Crystal; Symmetry; Functional; Reflectance below the gap
BaCo₂(SbO₄)₂; #148; ML-r2SCAN+U and HSE06; 0.091
SrLaBS₄; #11; ML-r2SCAN meta-GGA; 0.159